Calculated results with some random noise added

| crystal | system | method | remark | result |
|---|---|---|---|---|
| 4H-SiC | nearest-neighbour pair of one S atom in place of a host C atom and As on the Si sublattice | approximate HSE06 | - | binding energy when E_F lies at the valence band's top -1.54 eV |
| wurtzite GaN | As_N-Ca_Ga pair | approximate HSE06 | As_N–Ca_Ga can rearrange into a lower defect | binding energy (Fermi level at the conduction band's bottom) -0.3 eV |